Calculated results with some random noise added

1. 4H-SiC, Sc_Si-Si_C complex: approximate HSE06 binding energy (positive if they attract) (between neutral defects) 0.59 eV
2. zinc-blende ZnSe (F-43m), Cl_Se-V_Se complex: approximate HSE06 binding energy for Cl_Se(+1) + v_Se(+2) → Cl_Se–v_Se(+3) -0.45 eV
3. monoclinic HfO2, nearest-neighbour configuration of an extra Li atom between lattice sites and In at a site normally held by Hf: approximate HSE06 (remark: some electrons of In_Hf–Li_i(-2) may be the host's own; some electrons of Li_i(-1) may be the host's own) binding energy (positive if they attract) (In_Hf(-1) + Li_i(-1) → In_Hf–Li_i(-2)) 0.64 eV
4. zinc-blende GaAs (F-43m), In on Ga's site next to a vacancy of As: approximate HSE06 (remark: v_As can rearrange into a lower defect) E_B (neutral) 0.22 eV
5. monoclinic ZrO2 (P21/c), interstitial F and a single Sr atom replacing Zr side by side: approximate HSE06 (remark: Sr_Zr–F_i(0) can rearrange into a lower defect; the host may rearrange around Sr_Zr–F_i(0); Sr_Zr–F_i can rearrange into a lower defect; the host may rearrange around Sr_Zr(+2); F_i(+1) can rearrange into a lower defect; F_i can rearrange into a lower defect) Fermi-level-dependent binding energy at the host's own trapped hole's level 1.37 eV
6. zinc-blende SiGe, Ga on Si's site next to Ga on Si's site, an ordered alloy: approximate HSE06 binding energy (positive if they attract) (Ga_Si(-1) + Ga_Si(-1) + h⁺ → Ga_Si–Ga_Si(-1)) -0.45 eV
7. ZrSiO4 (I41/amd), one P atom in place of a host Si atom as a nearest neighbour of Y substituting for Zr: approximate HSE06 binding energy (positive if they attract) (Fermi level at mid-gap) 0.33 eV
8. Hf0.5Zr0.5O2 in hafnia's polar orthorhombic form, with Hf and Zr in alternate (001) planes, Y on Zr's site next to interstitial H: approximate HSE06 charge-conserving binding energy for Y_Zr(-1) + H_i(+1) → Y_Zr–H_i(0) 0.45 eV
9. wurtzite AlN, single S atom replacing N paired with O at a site normally held by N at nearest-neighbour distance: approximate HSE06 binding energy (positive if they attract) (between neutral defects) 1.58 eV
10. In0.5Ga0.5As, with In and Ga in alternate (001) planes (the real alloy is mostly random), tin in place of one indium atom paired with interstitial hydrogen: approximate HSE06 binding energy (positive if they attract) (Fermi level at mid-gap) -0.29 eV
11. wurtzite GaN (P63mc), nearest-neighbor pair of a N vacancy and Mn in place of one Ga atom: approximate HSE06 binding energy for Mn_Ga(+1) + v_N(+1) → Mn_Ga–v_N(+2) 0.62 eV
12. β-Ga2O3, Be on Ga's site next to a vacancy of O: approximate HSE06 binding energy of the complex formed via Be_Ga(-1) + v_O(+2) → Be_Ga–v_O(+1) 1.95 eV